Machine-learning estimates, not calculations

rutile SnO2 [P42/mnm], In on Sn's site next to Sr on Sn's site / estimated HSE06 / pair binding energy (energy cost of separating the pair) for (In_Sn-Sr_Sn)⁻³ from In_Sn⁻¹ + Sr_Sn⁻² -0.81 eV
tungstenite (tungsten(IV) sulfide) [#194], silver dopant on a tungsten site adjacent to a carbon dopant on a sulfur site (Ag_W–C_S) / estimated HSE06 / pair binding energy (energy cost of separating the pair) for neutral pair from neutral constituents 0.92 eV
monoclinic ZrO2 [P21/c], Cl on O's site next to Cu on Zr's site / estimated HSE06 (remark: shallow levels aren't counted) / (+3/+1) charge transition level below the CBM 4.47 eV
indium gallium zinc oxide (InGaZnO4) [#10], aluminum dopant on a zinc site adjacent to an oxygen-on-indium antisite defect (Al_Zn–O_In), chemically ordered alloy / estimated HSE06 / pair binding energy (energy cost of separating the pair) for (Al_Zn-O_In)⁰ from Al_Zn⁺¹ + O_In⁻¹ 0.64 eV
CuAu-I ordered InGaAs2, gallium-on-indium antisite defect adjacent to an antimony dopant on a gallium site (Ga_In–Sb_Ga), chemically ordered alloy / ML-estimated HSE06 / pair binding energy (energy cost of separating the pair) for (Ga_In-Sb_Ga)⁺² from Ga_In⁰ + Sb_Ga⁺² 0.01 eV
elemental silicon (Si), chromium interstitial adjacent to the chromium interstitial (Cr_i–Cr_i) / estimated HSE06 (remark: shallow levels aren't counted) / (+2/+1) charge transition level above the VBM 0.51 eV
gallium monoarsenide (GaAs), silicon dopant on a gallium site adjacent to the chromium interstitial (Si_Ga–Cr_i) / surrogate HSE06 / pair binding energy (energy cost of separating the pair) for neutral pair from neutral constituents 0.2 eV
BN [F-43m], Ge on B's site next to a vacancy of N / estimated HSE06 (remark: shallow levels aren't counted) / (-1/-2) charge transition level above the VBM 5.05 eV
2H-MoS2 [P63/mmc], Ga on Mo's site next to Ti on Mo's site / ML-HSE06 / pair binding energy (energy cost of separating the pair) for (Ga_Mo-Ti_Mo)⁻³ from Ga_Mo⁻² + Ti_Mo⁻¹ -0.41 eV
cubic scandium sesquioxide [#206], zirconium dopant on a scandium site adjacent to the lithium interstitial (Zr_Sc–Li_i) / ML-estimated HSE06 / pair binding energy (energy cost of separating the pair) for (Zr_Sc-Li_i)⁻¹ from Zr_Sc⁻¹ + Li_i⁰ 0.47 eV
beta-Ga2O3 [C2/m], Ca on Ga's site next to Te on O's site / ML-estimated HSE06 / pair binding energy (energy cost of separating the pair) for EF at midgap 0.26 eV
gallium mononitride (GaN), vacant gallium site adjacent to the chromium interstitial (Va_Ga–Cr_i) / surrogate HSE06 / pair binding energy (energy cost of separating the pair) for (Va_Ga-Cr_i)⁺¹ from Va_Ga⁻¹ + Cr_i⁺² 4.74 eV